Surrogate-model predictions

- α-Al2O3, defect pair of the vanadium interstitial and the Na interstitial: ML-predicted HSE06 (remark: shallow levels aren't counted) (+4/+3) CTL above the VBM 1.95 eV
- α-quartz SiO2, As_O-Nb_Si complex: estimated HSE06 (remark: shallow levels aren't counted) transition level for 0/-1 relative to the VBM 6 eV